Predictions of a model fitted to DFT (not simulated directly)

C12H8AgN2O4 [#2] | ML-r2SCAN+rVV10 | effective mass of holes 10 mₑ
Cu4ZnS5 [#87] | ML-HSE06 hybrid DFT | estimated bandgap energy 0.0 eV
amorphous Ti76Zr24 oxide | ML-r2SCAN+rVV10 (remark: a learned potential made the glass) | formation energy per atom (E_form) -3.4 eV per atom
SrCaSc2O5 [#11] | ML-r2SCAN meta-GGA | formation energy from the elements -3.5 eV per atom
Si3H8N10O4 [#2] | ML-r2SCAN+rVV10 | effective mass of electrons 7 mₑ
BaPd2Bi2 [P21/m], neutral Ba vacancy, Ba-rich | ML-r2SCAN+rVV10 | formation enthalpy 4.0 eV
ZnAl4As4Te [#36], antisite Zn on the Al sublattice, growth conditions most conducive to defect formation | ML-r2SCAN+rVV10 with HSE06 band edges (remark: further charges may be stable) | defect formation energy with EF halfway between the VBM and CBM -0.1 eV
Sr14La2Be8Fe3Co21Ge32 [#11] | ML-r2SCAN meta-GGA | unscreened plasma frequency 1.6 eV
Zr4N [#113] | ML-r2SCAN meta-GGA | estimated bandgap energy 0.0 eV
VAlO3 [R-3c] | ML-r2SCAN+U | effective mass of holes 5 mₑ
TlHC2O4 [#51], (010) slab, from the bulk band edges | ML-r2SCAN+rVV10 | VBM depth below vacuum 6.3 eV
CsAg2BiS3 [#14], neutral Bi vacancy defect, Bi-rich growth conditions | ML-r2SCAN+rVV10 | formation enthalpy 2.8 eV
monolayer tin diselenide/niobium disulfide interface | ML-r2SCAN+rVV10 with HSE06 band edges (remark: this method failed a lab check) | ΦBn 1.0 eV
YAsO3S [#225] | ML-r2SCAN+rVV10 | effective mass of holes 1.4 mₑ
La6Ag11Pd11Au14 [#65] | ML-r2SCAN meta-GGA | formation energy from the elements -0.5 eV per atom
non-crystalline zirconium titanium barium oxide (Zr0.68Ti0.18Ba0.14O1.86) | ML-r2SCAN+rVV10 (remark: a learned potential made the glass) | density 5.2 g/cc